Approximate values: calculated results with some random noise added.

The approximate HSE06+SOC data give the barrier height for holes going from GaAs₀.₀₆₂₅Sb₀.₉₃₇₅ to InAs₀.₉₃₇₅Sb₀.₀₆₂₅ for the GaAs₀.₀₆₂₅Sb₀.₉₃₇₅–InAs₀.₉₃₇₅Sb₀.₀₆₂₅ heterointerface, pseudomorphic on InAs(001) as about 0.58 eV.
The approximate HSE prediction for the complex binding energy (positive = bound) for neutral pair from neutral constituents of the Ca-Si pair (CaGa–SiGa) in β-gallium oxide (No. 12) is about 4.42 eV.
What does approximate r²SCAN give for the lowest calculated energy vs. the NN pair (charge +3, separation 4.27 Å) of the Nb-vacancy pair (NbTi–VO) in anatase titanium dioxide? about -0.4 eV.
For a system consisting of AlAs0.8125P0.1875/Al0.25Ga0.75As0.875P0.125 on GaAs(001), the approximate HSE06+SOC barrier height for holes going from AlAs₀.₈₁₂₅P₀.₁₈₇₅ to Al₀.₂₅Ga₀.₇₅As₀.₈₇₅P₀.₁₂₅ is about -0.5 eV.
The value we adopt for the approximate PBE0 (0/-) defect level above the top of the valence band of the Be-Hf pair (BeAl–HfAl) in wurtzite aluminum nitride (No. 186) is about 5.92 eV.
Approximate LDA (VASP, on a learned potential's structure, mesh ang: 32) predicts the mean segregation energy ΔE_seg per point defect for a Σ11(113) Ir grain boundary with O segregated to interstitial site 3 to be -1.49 eV.
What does approximate r²SCAN give for the highest TS energy among impurity hops of vacancy-mediated Si diffusion on the Ta sublattice in rocksalt tantalum carbide (No. 225) (remark: The lowest form has the vacancy as far from the guest as the definition allows, so they may repel, and be kept together only by the definition)? 1.7 eV.
In the approximate HSE description of the Sr-Ti pair (SrHf–TiHf) in monoclinic hafnium oxide (remark: the host may rearrange around Sr_Hf–Ti_Hf(+1); a lower state of Sr_Hf–Ti_Hf(+1) may be missing; the host may rearrange around Sr_Hf(+2)), the complex binding energy (positive = bound) for Fermi level at the host's own trapped hole's level is 0.23 eV.
With the approximate HSE functional, the complex binding energy (positive = bound) for neutral pair from neutral constituents for the Zr-O pair (Zr(Si)–Oᵢ) in alpha-quartz silica works out to about 0.2 eV.
What does approximate r²SCAN give for the complex binding energy (positive = bound) for Y(Hf)′ + Cuᵢ′ ⇌ (Y(Hf)-Cuᵢ)′′ of Y on Hf's site next to interstitial Cu in monoclinic HfO2 (P21/c)? about 0.26 eV.
Our approximate HSE estimate of the (+/0) defect level above the top of the valence band for the Mg-Ti pair (MgHf–TiHf) in polar orthorhombic hafnium oxide (No. 29) (remark: the host may rearrange around Mg_Hf–Ti_Hf(+1); a lower state of Mg_Hf–Ti_Hf(+1) may be missing; the host may rearrange around Mg_Hf–Ti_Hf(0)) is 1.0 eV.
